1. Mg2LaNpN4 (P2/m): ML-r2SCAN + spin-orbit coupling spin-splitting coefficient αVB 0.0000 eV Å
2. ZrSn(PO4)2 (C2/m): ML-r2SCAN + spin-orbit coupling spin-splitting coefficient αVB 0.0000 eV Å
3. CsBr2AlF6 (R-3): ML-r2SCAN + spin-orbit coupling spin-splitting coefficient αVB 0.0000 eV Å
4. C12H11Cl2HgNOS (P-1): ML-r2SCAN + spin-orbit coupling spin-splitting coefficient αVB 0.0000 eV Å
5. K2CaMgBi2 (P-4m2): ML-r2SCAN + spin-orbit coupling spin-splitting coefficient αVB 0.1521 eV Å
6. NaMgZn2Cl7 (Imma): ML-r2SCAN + spin-orbit coupling spin-splitting coefficient αVB 0.0000 eV Å
7. Ca3Hf3WN8 (R-3m): ML-r2SCAN + spin-orbit coupling spin-splitting coefficient αVB 0.0000 eV Å
8. Ag2ZnGeSe3S (Cm): ML-r2SCAN + spin-orbit coupling spin-splitting coefficient αVB 0.2933 eV Å
9. GaNbSi22O48 (P1): ML-r2SCAN + spin-orbit coupling spin-splitting coefficient αVB 0.0203 eV Å
10. K2SeS2O6 (P21/c): ML-r2SCAN + spin-orbit coupling spin-splitting coefficient αVB 0.0000 eV Å
11. TlAgCeI6 (P-31c): ML-r2SCAN + spin-orbit coupling spin-splitting coefficient αVB 0.0000 eV Å
12. Pb8H23CuN2O5 (P-1): ML-r2SCAN + spin-orbit coupling spin-splitting coefficient αVB 0.0000 eV Å